According to ML-GGA-PBEsol, In7YPd8 (No. 221) has an electron-phonon resistivity at 300 K of 15.7 uOhm cm.
According to ML-r2SCAN+rVV10, Cu3TaTe4(100) (P-43m) on a MgTe2O5(010) (Pbcn) substrate (remark: this method failed a lab check) has a work of separation of 0.50 J m-2.
According to ML-HSE06 hybrid DFT, Na4SrAs2 (No. 166) has an estimated bandgap energy of 1.20 eV.
According to ML-r2SCAN meta-GGA, O/Cr site exchange in Li2Sr6Cr2ON8 (No. 2) (charge: 0) has a total energy change on exchanging the positions of two nearby atoms of 7.73 eV.
At the ML-r2SCAN+rVV10 with HSE06 band edges level, R-3m KLaTe2(10-11) on Pmc21 InGaN2(100) [wurtzite (11-20)] shows a hole barrier from KLaTe2 into InGaN2 of 0.42 eV.
According to ML-HSE06 hybrid DFT, the Pt2(BF4)F3(101) surface (No. 62) (from the bulk band edges) has an IP of 8.37 eV.
At the ML-r2SCAN+rVV10 level, Y3Bi3Pb6Se11S4 (No. 15) shows an E_f of -1.05 eV atom⁻¹.
At the ML-r2SCAN meta-GGA level, Al26Ge59As15 glass (remark: a learned potential made the glass) shows an ε(0) of 17.8.
According to ML-r2SCAN meta-GGA, La3GaMoS8 (No. 47) has an isotropic average of the lattice thermal conductivity tensor at room temperature without isotopic disorder (phonon Boltzmann equation, r2SCAN meta-GGA) of 1.78 W/(m·K).
According to ML-r2SCAN+rVV10, Fm-3m YB12(110) on P-3m1 MgBr2(0001) (remark: this method failed a lab check) has a work of separation of 0.29 J m-2.
According to ML-HSE06 hybrid DFT, Cu2C2Sb3H2Br2 (No. 15) has an estimated bandgap energy of 1.22 eV.
At the ML-r2SCAN+rVV10 with HSE06 band edges level, LiZnP(110) (F-43m)/Lu2WO6(100) (P2/c) shows a hole barrier from LiZnP into Lu2WO6 of 3.85 eV.
According to ML-HSE06+D3, a neutral S vacancy in CoInS3 (Cmc21) (S-rich) has a ΔEf of 1.83 eV.
According to ML-r2SCAN meta-GGA, SnPoSb2Te8 (No. 164) (remark: without LO-TO splitting) has an ω_max(Γ) of 163 cm-1.
According to ML-r2SCAN meta-GGA, the Ti2OF5(20-1) surface (No. 12) (from the bulk band edges) has an IP of 6.25 eV.
At the ML-r2SCAN meta-GGA level, the (2-1-16) surface of Zr4O (R-3) shows a vacuum work function of 3.46 eV.
At the ML-r2SCAN with HSE06 band edges level, the S self-interstitial (S_i) in silver sulfide (No. 225) (at the allowed chemical potentials that minimize its formation energy) (remark: further charges may be stable) shows a midgap formation energy of 1.09 eV.
At the ML-r2SCAN+rVV10 with HSE06 band edges level, the interface between Cu(001) and scheelite-structured CaWO4(001) shows an n-type Schottky barrier of 1.06 eV.
At the ML-r2SCAN meta-GGA level, the vanadyl phosphate(001) surface (No. 85) shows an IP of 8.45 eV.
According to ML-r2SCAN meta-GGA, (Ta2O5)0.794(Al2O3)0.075(ZrO2)0.131 glass (remark: a learned potential made the glass) has an ε(0) of 17.7.
At the ML-r2SCAN, quasi-harmonic to first order level, Pr2Au3In5 (No. 36) shows a direction-averaged linear expansion coefficient αL(300 K) computed with the r2SCAN functional of 15.2 ppm/°C.
At the ML-HSE06 hybrid DFT level, Sb on Bi's site in Nb2Fe2BiSb (Pm) (remark: further charges may be stable) shows a (+1/0) defect level above the top of the valence band of 0.25 eV.
According to ML-r2SCAN meta-GGA, Ho4NiRh3 (P4/mmm) has a bulk modulus B of 117 GPa.
According to ML-r2SCAN+rVV10 with HSE06 band edges, the interface between CuPd(110) and Sr-ended orthorhombic perovskite-structured SrHfO3(010) has an n-type Schottky barrier of 3.03 eV.
At the ML-r2SCAN with HSE06 band edges level, Ni replacing Zn (NiZn) in LiZn2FeSe4 (No. 121) (remark: further charges may be stable) shows a (0/-1) defect level above the top of the valence band of 1.71 eV.
At the ML-r2SCAN meta-GGA level, ThZnAsP2Pd (No. 1) shows a G of 48.4 GPa.
According to ML-r2SCAN meta-GGA, CsPuO3 (No. 31) has an ε_inf of 4.88.
According to ML-r2SCAN+rVV10 with HSE06 band edges, MgS(100) (Fm-3m)/Se(10-10) (P3121) has a hole barrier from MgS into Se of -0.51 eV.
According to ML-r2SCAN+rVV10, Si43P47O10 glass (ρ = 2.454 g/cm³) (remark: a learned potential made the glass) has a Young's modulus (Y) of 92 GPa.
According to ML-r2SCAN+rVV10, (TiO2)0.739(Ta2O5)0.087(GeO2)0.174 glass (remark: a learned potential made the glass) has an energy of formation of -2.99 eV atom⁻¹.
According to ML-r2SCAN meta-GGA, NaBa4Bi3 (No. 38) has a G of 14.5 GPa.
At the ML-r2SCAN+rVV10 level, the PbCuPO4(0001) surface (No. 2) shows an IP of 4.76 eV.